| compound | symmetry | case | functional | remark | result |
|---|---|---|---|---|---|
| GaAlS3 | Cm | - | ML-r2SCAN+U+rVV10 and HSE06 | - | ε_∞ 5.14 |
| Sr3Zn4CdGa6TeS16 | R3m | - | ML-r2SCAN+rVV10 | - | r2SCAN-BTE orientationally averaged lattice thermal conductivity at 300 K in the isotopically pure limit 1.47 W/m·K |
| amorphous Te77Ba18Al5 oxynitride with 55% N | - | - | ML-r2SCAN+rVV10 | a learned potential made the glass | Young's modulus of elasticity 34.3 GPa |
| CsOH | Pnma | Ca on Cs's site, in the growth that favours it most | ML-r2SCAN with HSE06 band edges | further charges may be stable | energy of defect formation with the Fermi level at the gap centre 0.59 eV |